Estimated by a model fitted to DFT

Formula; Method; Remark; Ideal work of separation [J/m^2]
CaCu5-type ThIr₅(0001)/hexagonal WB₂(0001) stack; ML-estimated r2SCAN+rVV10; -; 6.83
orthorhombic Si₂CN₄(100)/cubic KBr(100) stack; ML-estimated r2SCAN+rVV10; -; 0.44
rhombohedral PtTe(0001)/face-centered cubic Ag(100) stack; ML-estimated r2SCAN+rVV10; -; 1.21
cubic TiN(100)/cubic AlP(100) stack; ML-estimated r2SCAN+rVV10; this method failed a lab check: work of separation; 1.25
orthorhombic ZrSi(111)/orthorhombic GaO₂H(100) stack; ML-estimated r2SCAN+rVV10; this method failed a lab check: work of separation; 0.75
P63/mmc Ti2AlC(0001) on Fm-3m HfB12(110); ML-estimated r2SCAN+rVV10; -; 5.58
tetragonal PbTiO₃(100)/B3 BeTe(100) stack; ML-estimated r2SCAN+rVV10; -; 2.01
orthorhombic RuB₂(100)/cubic Ge(111) stack; ML-estimated r2SCAN+rVV10; this method failed a lab check: work of separation; 2.22
L12 ScRh₃(100)/chalcopyrite CuAlTe₂(001) stack; ML-estimated r2SCAN+rVV10; this method failed a lab check: work of separation; 2.7
orthorhombic CaH₂(011)/wurtzite-stannite Cu₂MgSiS₄(010) stack; ML-estimated r2SCAN+rVV10; -; 0.94
cubic ThN(100)/face-centered cubic Ni(100) stack; ML-estimated r2SCAN+rVV10; -; 3.1
orthorhombic CrB(010)/trigonal HfTe₂(0001) stack; ML-estimated r2SCAN+rVV10; -; 1.47
R-3m Bi4Se3(0001) on Fm-3m LiCl(100); ML-estimated r2SCAN+rVV10; this method failed a lab check: work of separation; 0.25
L12 ThRh₃(100)/hexagonal AuSn(101̄1) stack; ML-estimated r2SCAN+rVV10; -; 3.52
hexagonal Ti(101̄0)/tetragonal MnIr(101) stack; ML-estimated r2SCAN+rVV10; -; 4.68
Im-3m W(110) on Fm-3m Pt(100); ML-estimated r2SCAN+rVV10; -; 5.9
cubic ScPt₃(111)/hexagonal BaAg₅(112̄1) stack; ML-estimated r2SCAN+rVV10; -; 2.4
hexagonal NbSe₂(0001)/tetragonal AgAuF₄(112) stack; ML-estimated r2SCAN+rVV10; this method failed a lab check: work of separation; 0.26
tetragonal NbPd₃(101)/trigonal CaMg₂Bi₂(101̄1) stack; ML-estimated r2SCAN+rVV10; this method failed a lab check: work of separation; 1.97
B1 KF(100)/monoclinic In₂Ge₂O₇(010) stack; ML-estimated r2SCAN+rVV10; -; 0.75
tetragonal TaTe₄(100)/tetragonal Ba₃In₂O₆(001) stack; ML-estimated r2SCAN+rVV10; this method failed a lab check: work of separation; 0.34
tetragonal Nb₃Si(100)/cubic YB₁₂(100) stack; ML-estimated r2SCAN+rVV10; -; 4.48
orthorhombic V₂C(110)/hexagonal Hf₂S(0001) stack; ML-estimated r2SCAN+rVV10; -; 4.22
cubic SrMg(110)/orthorhombic ThSe₂(100) stack; ML-estimated r2SCAN+rVV10; this method failed a lab check: work of separation; 1.24
hexagonal WC(112̄0)/cubic BeS(110) stack; ML-estimated r2SCAN+rVV10; this method failed a lab check: work of separation; 1.35
cubic CoSi(100)/TiO₂(100) [P4₂/mnm] stack; ML-estimated r2SCAN+rVV10; this method failed a lab check: work of separation; 1.05
R-3m PdCoO2(0001) on P63mc CdS(0001)A; ML-estimated r2SCAN+rVV10; this method failed a lab check: work of separation; 2.28
P4/mmm TaRu(101) on I-42m Cu2CdGeTe4(110); ML-estimated r2SCAN+rVV10; this method failed a lab check: work of separation; 2.39
hexagonal BaAg₅(112̄1)/Chevrel-phase Mo₃Te₄(101̄1) stack; ML-estimated r2SCAN+rVV10; -; 1.36
face-centered cubic Pt(100)/cubic BP(100) stack; ML-estimated r2SCAN+rVV10; this method failed a lab check: work of separation; 4.72
B2 ThTe(111)/cubic TaC(100) stack; ML-estimated r2SCAN+rVV10; -; 1.9
hexagonal WC(101̄0)/MAX-phase V₂GaC(0001) stack; ML-estimated r2SCAN+rVV10; -; 6.37